Approximate values from a learned model for real and hypothetical materials (not simulated directly):

Crystal	Space group	System	Functional	Remark	Result
Cu1 Ga1 S4 Sc2	I-42m	V_Ga	ML-HSE06	further charges may be stable	acceptor ionization energy (0/-1) 0.3 eV
C3 S6 Tm8	P-31m	-	ML-HSE06	4f levels left out	predicted Eg 0.4 eV
In5 Sc1 Y4	P4/mmm	(001) slab	an ML model of the study of adsorption in HSE06 (starting from r2SCAN's structures)	-	S adsorption energy (HSE06) -3.3 eV
Mn1 Ni1 O8 Sb2	Cmmm	-	ML-r2SCAN+U	-	average electron effective mass 1.1 mₑ
AuIn2 on 4H-SiC(0001)	-	-	ML-r²SCAN	-	specific interface energy γi 1.9 J m⁻²
junction between In₀.₃₇₅Ga₀.₆₂₅As₀.₃₁₂₅P₀.₆₈₇₅ and Hg₀.₁₂₅Zn₀.₈₇₅S₀.₁₂₅Se₀.₈₇₅ grown on GaAs(001)	-	-	ML-HSE06 + SOC	this method failed a lab check	electron barrier from In₀.₃₇₅Ga₀.₆₂₅As₀.₃₁₂₅P₀.₆₈₇₅ into Hg₀.₁₂₅Zn₀.₈₇₅S₀.₁₂₅Se₀.₈₇₅ -0.2 eV
Ag1 Cl1	Fm-3m	-	ML-r²SCAN	-	static dielectric constant ε0 12
Pa3Rh3Sb4	I-43d	interstitial H	ML-DD-RSH-CAM	further charges may be stable	ε(+1/0) − Ev 0.5 eV
junction between Ge₀.₂₅Si₀.₇₅ and Ge₀.₇₅Si₀.₂₅ grown on Si(001)	-	-	ML-HSE06 + SOC	this method failed a lab check	hole barrier from Si₀.₇₅Ge₀.₂₅ into Si₀.₂₅Ge₀.₇₅ -0.5 eV
Si₃₆Te₃₃Se₃₁ glass	-	-	ML-r2SCAN with HSE06's shift	a learned potential made the glass; this method failed a lab check	predicted optical gap E_opt from Tauc extrapolation 1.7 eV
amorphous SiO₂–HfO₂ dielectric stack incorporating a layer of Cs–Mg–O with cation fractions of 75% Cs and 25% Mg	-	-	ML-r²SCAN	a learned potential made the glass; this method failed a lab check; the HfO2 is largely crystalline	Vth change -1.87 V
Ta₅B₆(010)/NaBr(100) contact	-	-	ML-r2SCAN+rVV10 with HSE06 band edges	this method failed a lab check	electron injection barrier 1.6 eV
Hf4 N5 Sc1	I4/m	-	ML-r²SCAN	-	ωp 7.7 eV
Ta₂O₅(100)/AgAlS₂(101) junction	-	-	ML-r2SCAN+rVV10 with HSE06 band edges	-	hole barrier from Ta₂O₅ into AgAlS₂ -2.9 eV
Ti7MnSi8	Pnma	(110) surface	ML-r²SCAN	-	WF 4.3 eV
Ca1 In11 Y1	C2/m	-	ML-r²SCAN	-	predicted Eg 0.0 eV